At the ML-r²SCAN with HSE06's shift level, a-Si–Sb–Te–S (18 at.% Si, 34 at.% Sb, 6 at.% Te and 42 at.% S) (remark: a learned potential made the glass; this method failed a lab check) shows a predicted Tauc gap of 0.97 eV. At the ML-HSE06 + SOC level, an In0.625Al0.375As/In0.25Al0.75As0.5Sb0.5 heterostructure, coherently strained to (110)-oriented InP (remark: this method failed a lab check) shows an electron barrier from the first layer into the second of 0.51 eV. According to ML-r²SCAN+rVV10, ScMoPd2SiAs (space group P4/mmm, tetragonal) has a bulk modulus of 172 GPa. At the ML-r2SCAN meta-GGA level, Ce2ScH2 (space group Cmcm, orthorhombic) shows a predicted band gap of 0.00 eV. At the ML-HSE06 + SOC level, a Hg0.5Cd0.5Se/In0.8125Al0.1875As heterostructure, coherently strained to (001)-oriented ZnTe (remark: this method failed a lab check) shows a hole barrier from the first layer into the second of -0.34 eV. According to ML-r2SCAN meta-GGA, an isolated Mo solute atom in Ga (space group I41/amd, tetragonal) has a heat of solution from its element of 0.47 eV. At the ML-r²SCAN+rVV10 level, PdSeBr2 (space group P-1, triclinic) shows a mean electron effective mass of 0.73 electron masses. According to ML-r2SCAN meta-GGA, La4Si3Te7O5 (space group P1, triclinic) has a formation energy of -2.12 eV per atom. At the ML-r²SCAN with HSE06's shift level, a-ZrTiWMgOx (Zr:Ti:W:Mg = 66:21:9:4) (remark: a learned potential made the glass; this method failed a lab check) shows a predicted Tauc gap of 4.23 eV. According to ML-r2SCAN meta-GGA, Sr2AcSbO6 (space group Pc, monoclinic) has a predicted band gap of 4.27 eV. At the ML-r²SCANh level, RbSn6(CN2)2F21 (space group C2/m, monoclinic) shows a formation energy of -2.20 eV per atom. At the ML-r2SCAN meta-GGA level, the (10-1) Ag3TeSe2 surface (space group P21/m, monoclinic) shows a work function of 5.25 eV. At the ML-r2SCAN meta-GGA level, an isolated Ag solute atom in face-centered cubic Rh shows a heat of solution from its element of 1.13 eV. According to ML-HSE06 + SOC, a Hg0.1875Zn0.8125S/In0.125Ga0.875As0.6875Sb0.3125 heterostructure, coherently strained to (001)-oriented GaAs (remark: this method failed a lab check) has a hole barrier from the first layer into the second of -1.67 eV. At the ML-r2SCAN meta-GGA level, MnCo5Ga2 (space group R-3m, rhombohedral) shows a predicted band gap of 0.00 eV. According to ML-r2SCAN meta-GGA, Zr15Ni16Si14Sb2 (space group I-42m) has a shear modulus of 91 GPa.